# Output of a DFT surrogate for possibly hypothetical materials (not first-principles results)

We ran ML-PBE0 on scandium at the titanium position (Sc_Ti) in TiO2 (P21/c, No. 14) (remark: further charges may be stable) and found that its ε(0/−) − E_v is 0.5 eV.

When magnesium at the boron position (Mg_B) in Ba3(BO3)P (P63/mmc, No. 194) is calculated with ML-hybrid DFT (HSE06) (remark: further charges may be stable), the ε(0/−) − E_v is 0.1 eV.

We ran ML-r2SCAN with HSE06 band edges on palladium at the molybdenum position (Pd_Mo) in rocksaline MgMoN2 (remark: further charges may be stable) and found that its ε(0/−) − E_v is 0.3 eV.

When a tin-on-barium antisite (Sn_Ba) in Ba2SnP2 (P21/c, No. 14) is calculated with ML-r2SCAN+rVV10 with HSE06 band edges (remark: further charges may be stable), the ε(0/−) − E_v is 0.9 eV.

We ran ML-DD-RSH-CAM on lithium at the magnesium position (Li_Mg) in ordered MgTe0.5Se0.5 (P3m1, No. 156) (remark: further charges may be stable) and found that its ε(0/−) − E_v is 0.7 eV.

We ran ML-hybrid DFT (HSE06) on nitrogen at the oxygen position (N_O) in MnO2 (P-3m1, No. 164) (remark: further charges may be stable) and found that its ε(0/−) − E_v is 1.9 eV.

We ran ML-r2SCAN+rVV10 with HSE06 band edges on phosphorus at the tellurium position (P_Te) in CdTe (F-43m, No. 216) (remark: further charges may be stable) and found that its ε(0/−) − E_v is 0.1 eV.

We ran ML-hybrid DFT (HSE06) on nitrogen at the oxygen position (N_O) in Na3IO3 (I-43m, No. 217) (remark: further charges may be stable) and found that its ε(0/−) − E_v is 2.6 eV.

We ran ML-r2SCAN with HSE06 band edges on Li on Zn's site in Cu2ZnSnSeS3 (P1) (remark: further charges may be stable) and found that its ε(0/−) − E_v is 0.0 eV.

When silicon at the phosphorus position (Si_P) in BeP2 (P43212, No. 96) is calculated with ML-r2SCAN with HSE06 band edges (remark: further charges may be stable), the ε(0/−) − E_v is 0.9 eV.

We ran ML-hybrid DFT (HSE06) on nitrogen at the oxygen position (N_O) in CaSc2O4 (Cmcm, No. 63) (remark: further charges may be stable) and found that its ε(0/−) − E_v is 1.9 eV.

We ran ML-hybrid DFT (HSE06) on indium at the sulfur position (In_S) in RbPt2S3 (R-3m, No. 166) (remark: further charges may be stable) and found that its ε(0/−) − E_v is 1.5 eV.

When a substitutional bromine impurity (Br_Te) in Te (P3121, No. 152) is calculated with ML-hybrid DFT (HSE06) (remark: further charges may be stable), the ε(0/−) − E_v is 0.5 eV.

We ran ML-hybrid DFT (HSE06) on a thallium vacancy (V_Tl) in Tl2CaSe2 (R-3m, No. 166) (remark: further charges may be stable) and found that its ε(0/−) − E_v is 0.0 eV.

We ran ML-r2SCAN+rVV10 with HSE06 band edges on Sn on Ho's site in Cu2HoAlTe4 (I-4) (remark: further charges may be stable; 4f levels left out) and found that its ε(0/−) − E_v is 0.9 eV.

We ran ML-hybrid DFT (HSE06) on nitrogen at the oxygen position (N_O) in LaAlTeO6 (P312, No. 149) (remark: further charges may be stable) and found that its ε(0/−) − E_v is 2.9 eV.

When nitrogen at the oxygen position (N_O) in CaO2 (C2/c, No. 15) is calculated with ML-r2SCAN with HSE06 band edges (remark: further charges may be stable), the ε(0/−) − E_v is 2.9 eV.

We ran ML-hybrid DFT (HSE06) on zinc at the scandium position (Zn_Sc) in Lu3ScO6 (R-3, No. 148) (remark: further charges may be stable) and found that its ε(0/−) − E_v is 0.8 eV.

When interstitial H in BiIn2Se4 (P4/nnc) is calculated with ML-hybrid DFT (HSE06) (remark: further charges may be stable), the ε(0/−) − E_v is 1.6 eV.

We ran ML-hybrid DFT (HSE06) on Ba on Hf's site in HfSnS3 (Pnma) (remark: further charges may be stable) and found that its ε(0/−) − E_v is 0.1 eV.

We ran ML-r2SCAN+rVV10 with HSE06 band edges on magnesium at the gallium position (Mg_Ga) in ordered In0.5Ga0.5As (P-4m2, No. 115) (remark: further charges may be stable) and found that its ε(0/−) − E_v is 0.0 eV.

When a sodium vacancy (V_Na) in Na7La8NS14 (Cm, No. 8) is calculated with ML-DD-RSH-CAM (remark: further charges may be stable), the ε(0/−) − E_v is 0.9 eV.

When the hydrogen interstitial (H_i) in ordered Cu3Ta0.5Nb0.5Se4 (F-43m, No. 216) is calculated with ML-r2SCAN with HSE06 band edges (remark: further charges may be stable), the ε(0/−) − E_v is 1.5 eV.

When phosphorus at the nitrogen position (P_N) in MgCN2 (P63/mmc, No. 194) is calculated with ML-hybrid DFT (HSE06) (remark: further charges may be stable), the ε(0/−) − E_v is 4.1 eV.